compound & symmetry & method & result \\
\hline
TiN & P-62m & ML-r2SCAN, quasi-harmonic to first order & r2SCAN-calculated average linear thermal expansivity at T = 300 K 6.2 10⁻⁶/K \\
R-3m MgAl2Se4(0001) on C2/m BaBiO3(111) & - & ML-r2SCAN+rVV10 with HSE06 band edges & E$_v$(MgAl$_2$Se$_4$) - E$_v$(BaBiO$_3$) -0.50 eV \\